Learned estimates of DFT results for real and hypothetical materials (not calculations).

## platinum chromium oxide (PtCrO4) in #63
ML-r2SCAN results
electron band mass: 2.05 m0

## titanium yttrium silicon oxide glass (Ti0.54Y0.25Si0.21O1.875)
an ML model of a learned potential results
ρ_mass: 4.16 g/cm^3